H18C13SBr3ClO6 (Pna2_1)
functional: ML-r²SCAN+rVV10
electron density of states mass: 9 m_e

CoNiPt (I4mm)
functional: ML-r2SCAN meta-GGA
reflectance (dip in reflectance): 63 %

Li2AgPaS4 (P2/m)
functional: ML-r2SCAN meta-GGA
gap slope with pressure: -35 meV/GPa

Sr-terminated SrHfO3(010) with a Cu(111) overlayer
functional: ML-r²SCAN+rVV10
remark: this method failed a lab check
work of adhesion (at most twice the metal's surface energy): 0.9 J/m²

a-Si:H (93 at.% Si and 7 at.% H, 2.382 g/cc)
functional: ML-r²SCAN+rVV10
remark: a learned potential made the glass
mean bond length: 2.34 Å

P63/mmc Ti(10-10) on P-3c1 Mg4Nb2O9(0001)
functional: ML-r²SCAN+rVV10
shortest distance across: 2.0 Å

ordered Sn0.25Ge0.75O (Pm)
functional: ML-r²SCAN and r²SCAN+rVV10
refractive index: 2.6

CdSiO3 (I41/a)
functional: ML-r²SCAN+SOC
conduction spin splitting: 0 meV

Cu5NbCr4 (P4/mmm)
functional: ML-r2SCAN meta-GGA
cohesive energy with spin-orbit coupling: 3.9 eV/atom

BiNiO2F (C2)
functional: ML-r²SCAN+rVV10 and r²SCAN
strongest infrared line's intensity: 589 km/mol

CdS4N2H4Cl2 (R-3)
functional: ML-r²SCAN+rVV10
Debye temperature of the mean phonon frequency: 1345 K

Ti4AgGe4 (C2/m)
functional: ML-r2SCAN meta-GGA
elastic constant (C12): 92 GPa